Learned estimates of DFT results

Compound; Functional; Wad (unrelaxed) [J/m²]
monolayer α-In2Se3 (octahedral In down) on TiC(100); ML-r2SCAN+rVV10; 0.57
Pb (111)/arsenene monolayer; ML-r2SCAN+rVV10; 0.41
monolayer BiOI on AuAl2(111); ML-r2SCAN+rVV10; 0.34
monolayer SnSe2 on Ti3C2Cl2; ML-r2SCAN+rVV10; 0.23
Cu (110)/WS2 monolayer; ML-r2SCAN+rVV10; 0.97
NbC (100)/phosphorene monolayer; ML-r2SCAN+rVV10; 0.92
Ag (100)/MoSi2N4 monolayer; ML-r2SCAN+rVV10; 0.43
In (001)/MoSe2 monolayer; ML-r2SCAN+rVV10; 0.41